Neural-network predictions for real and hypothetical materials.

According to ML-r2SCAN, the (001) surface of Ac7Pt5Pb [Cmcm] has an OH adsorption energy (r2SCAN) of -2.29 eV. At the ML-BEEF-vdW, on RPBE's structures level, the (0001) rhombohedral In6Zn2Hf14N7 surface [R-3m] shows an adsorption energy ΔE_C calculated with the BEEF-vdW functional of 3.73 eV. At the ML model of the study of adsorption in HSE06+D4 (starting from r²SCAN's structures) level, the (1 0 0) tetragonal Bi2RhSr surface [P4/nmm] shows a HSE06+D4 adsorption energy of hydrogen of -0.43 eV. At the ML-r2SCAN level, the (1 5 0) orthorhombic RhMgSi2 surface [Cmcm] shows a meta-GGA (r2SCAN) adsorption energy for *F of -1.96 eV.